single-layer SnSe2 in contact with 1T-TaS2 / ML-r²SCAN+rVV10 with HSE06 band edges (remark: this method failed a lab check) / electron barrier 0.29 eV
YSc3Ag4 (P4/mmm, #123), V_Ag^0 defect, Ag-rich conditions / ML-r²SCAN / formation energy 1.34 eV
ordered Zn0.5Cd0.5Ag2Br2Cl2(103) surface (I-4, #82) / ML-r²SCAN / surface energy 0.15 J/m2
Bi (R-3m, #166), dilute limit of V doping / ML-r²SCAN+rVV10 / heat of solution from its element 1.65 eV
HfNiAl5(110) surface (P4/mmm, #123) / ML-r²SCAN / work function 4.41 eV
Mg4NiO5 (I4/m, #87) / ML-HSE / electronic permittivity 3.35
Sc8C4O (R-3m) / ML-r²SCAN / estimated band gap 0.00 eV
Dy2CuInS5 (Pnma), neutral S vacancy, S-rich / ML-r²SCAN / formation energy 2.66 eV
In0.1875Al0.6875Ga0.125As/InxGa1−xAs (x = 0.0625) interface on InP(001) / ML-HSE06 with spin–orbit coupling (remark: this method failed a lab check) / hole barrier from the first layer into the second -0.44 eV
monolayer GaTe on ZrN(100) / ML-r²SCAN+rVV10 with HSE06 band edges (remark: this method failed a lab check) / electron barrier 0.30 eV
Zn4TeS3 (R3m), Te on Zn's site / ML-DD-RSH-CAM (remark: further charges may be stable) / transition level above valence band (+1/0) 0.32 eV
LiHoCdP2 (Pnma, #62) / ML-r²SCAN (remark: without LO-TO splitting) / highest zone-center phonon frequency 401 cm-1
amorphous Y51Fe49 oxide / ML-r²SCAN+rVV10 (remark: a learned potential made the glass) / density 5.21 g/cm³
amorphous indium boron oxide (In0.64B0.36O1.5) / ML-r²SCAN+rVV10 (remark: a learned potential made the glass) / density 5.59 g/cm³
LaScO3/SrZrxSn1−xO3 (x = 0.25) interface on CaZr0.5Ge0.5O3(001) / an ML model of a dielectric-dependent hybrid with spin–orbit coupling (remark: this method failed a lab check) / hole barrier from the first layer into the second 0.84 eV
amorphous Te-Se-Si-Ge (25 at.% Se, 17 at.% Si and 7 at.% Ge, balance Te) / ML-r²SCAN with HSE06's shift (remark: a learned potential made the glass; this method failed a lab check) / estimated Tauc gap 0.93 eV
W5Si3 contact on 3C-SiC(110) / ML-r²SCAN / interface energy 2.47 J/m²
Sc8Ti3OSe4 (R-3m, #166) / ML-r²SCAN / bulk modulus 89 GPa
anticotunnite Li2O, N_O defect / ML-r²SCAN with HSE06 band edges (remark: further charges may be stable) / transition level above valence band (+1/0) 1.28 eV
solid solution of niobium in molybdenum at a temperature of 600 K / ML-r²SCAN / free energy of segregation to grain boundaries -0.13 eV
Y4Al4O11 (P1, #1), Co_Al defect / an ML model of the study of a defect (r²SCAN, against HSE06's band edges) (remark: further charges may be stable) / defect's formation energy in mid-gap, under the growth that favours it 1.50 eV
chalcopyrite In0.5Ga0.5As, Si_Ga defect / ML-r²SCAN+rVV10 with HSE06 band edges (remark: further charges may be stable) / transition level above valence band (+1/0) 0.84 eV
HgMo6O18 (P6, #168) / ML-HSE / formation energy -1.73 eV/atom
SrCO3(100) (Pnma) on top of GaAs(110) (F-43m) / ML-r²SCAN+rVV10 with HSE06 band edges / valence offset (film less substrate) -3.52 eV
V12Sn3P(110) surface (Pmmm, #47) / ML-r²SCAN+rVV10 / surface energy 2.44 J/m2
Al6Ge5 (R-3c, #167), Sb_Ge defect / ML-r²SCAN with HSE06 band edges (remark: further charges may be stable) / transition level above valence band (0/-1) 0.90 eV
BaMg5P4 (Aea2, #41) / ML-r²SCAN+rVV10 / mean lattice thermal conductivity with one isotope of each element at 300 K by the Boltzmann equation in r2SCAN 1.97 W/(m K)
ordered Mg0.75Zn0.25O (C2/m, #12), Li_Mg defect / an ML model of the study of a defect (r²SCAN, against HSE06's band edges, with one trapped carrier's self-interaction removed) (remark: further charges may be stable) / defect's formation energy in mid-gap, under the growth that favours it -0.56 eV
Ba12Al3Si2Ge12 (Cm, #8) / ML-r²SCAN / formation energy -0.64 eV/atom
AlSb/HgxCd1−xSe (x = 0.3125) interface on InP(001) / ML-HSE06 with spin–orbit coupling (remark: this method failed a lab check) / hole barrier from the first layer into the second 0.98 eV
YxBi1−xInO3 (x = 0.5)/AgSbO3 interface on NaTaO3(001) / an ML model of a dielectric-dependent hybrid with spin–orbit coupling (remark: this method failed a lab check) / hole barrier from the first layer into the second 0.30 eV
BaMoO4(001) (I4_1/a) on top of NaRhO2(10-14) (R-3m) / ML-r²SCAN+rVV10 with HSE06 band edges / valence offset (film less substrate) -2.99 eV